Q: What does ML-r2SCAN+rVV10 give for Ni(001) on C-ended W2C(110) (ζ-Fe2N structure) (remark: this method failed a lab check)?
A: The interface separation energy is 3.90 J/m^2.

Q: What does ML-r2SCAN+rVV10 give for Cu(001) on a Sc₂O₃(110) substrate (remark: this method failed a lab check)?
A: The interface separation energy is 1.14 J/m^2.

Task: estimate the ML-r2SCAN+rVV10 result for Ta(110) on a Mo-terminated Mo₂B(001) substrate (remark: this method failed a lab check).
Answer: interface separation energy 5.45 J/m^2

Task: estimate the ML-r2SCAN+rVV10 result for Rh(111) on a MgTiO₃(10−14) substrate (remark: this method failed a lab check).
Answer: interface separation energy 1.26 J/m^2

Q: What does ML-r2SCAN+rVV10 give for Rh(111) on a ZrC(110) substrate (remark: this method failed a lab check)?
A: The interface separation energy is 4.88 J/m^2.

Task: estimate the ML-r2SCAN+rVV10 result for Ce(001) on a B-terminated MoB₂(0001) substrate (remark: this method failed a lab check).
Answer: interface separation energy 4.38 J/m^2

Task: estimate the ML-r2SCAN+rVV10 result for Pb(111) on a LiTaO₃(10−10) substrate (remark: this method failed a lab check).
Answer: interface separation energy 0.35 J/m^2

Q: What does ML-r2SCAN+rVV10 give for Sn(100) on a NaTaO₃(001) substrate (remark: this method failed a lab check)?
A: The interface separation energy is 0.53 J/m^2.